Estimated by a model fitted to DFT

Q: What does estimated r2SCAN+rVV10 give for the TiSi$_2$(010) [Fddd]/tetragonal Mo$_3$B$_2$(110) interface?
A: The work of separation is 4.32 J/m².

Q: What does estimated r2SCAN+rVV10 give for Cmcm CrB(010) on Fm-3m Co2FeAl(110)?
A: The work of separation is 4.78 J/m².

Task: estimate the estimated r2SCAN+rVV10 result for the cubic LuRh$_2$(111)/cubic MgSe$_2$(100) interface (remark: this method failed a lab check: work of separation).
Answer: work of separation 3.04 J/m²

Q: What does estimated r2SCAN+rVV10 give for the 3C-Ag(110)/trigonal CaMg$_2$Sb$_2$(10-11) interface (remark: this method failed a lab check: work of separation)?
A: The work of separation is 1.07 J/m².

Task: estimate the estimated r2SCAN+rVV10 result for the tetragonal NbRu(110)/orthorhombic NiGe(011) interface.
Answer: work of separation 3.65 J/m²

Task: estimate the estimated r2SCAN+rVV10 result for the orthorhombic Zr$_3$AlN(001)/rhombohedral CaSnF$_6$(01-12) interface (remark: this method failed a lab check: work of separation).
Answer: work of separation 3.38 J/m²

Q: What does estimated r2SCAN+rVV10 give for the Cu3Au-type NbIr$_3$(110)/rhombohedral RbNdO$_2$(10-14) interface (remark: this method failed a lab check: work of separation)?
A: The work of separation is 1.49 J/m².

Task: estimate the estimated r2SCAN+rVV10 result for the tetragonal WSi$_2$(001)/hexagonal La(0001) interface.
Answer: work of separation 3.48 J/m²

Q: What does estimated r2SCAN+rVV10 give for Pnma PtGe(001) on C2/c SrAl4O7(100) (remark: this method failed a lab check: work of separation)?
A: The work of separation is 0.68 J/m².

Q: What does estimated r2SCAN+rVV10 give for Fd-3m YNi2(111) on R-3m Sb2Te2Se(0001) (remark: this method failed a lab check: work of separation)?
A: The work of separation is 1.76 J/m².

Q: What does estimated r2SCAN+rVV10 give for the 3C-Ag(111)/monoclinic Pt$_3$Si(10-1) interface?
A: The work of separation is 2.38 J/m².

Task: estimate the estimated r2SCAN+rVV10 result for the hexagonal ScB$_2$(11-20)/trigonal MgI$_2$(0001) interface (remark: this method failed a lab check: work of separation).
Answer: work of separation 0.4 J/m²

Q: What does estimated r2SCAN+rVV10 give for Fmmm Cs2P3(111) on P-3m1 Mg3Sb2(10-11)?
A: The work of separation is 0.43 J/m².

Q: What does estimated r2SCAN+rVV10 give for I-42d CdSnAs2(110) on Fm-3m NaH(100)?
A: The work of separation is 0.33 J/m².

Q: What does estimated r2SCAN+rVV10 give for P-3m1 SrMg2As2(10-11) on I41/amd ThCl4(101)?
A: The work of separation is 0.29 J/m².

Q: What does estimated r2SCAN+rVV10 give for P63/mmc PdTe(0001) on P63/mmc La(0001)?
A: The work of separation is 3.07 J/m².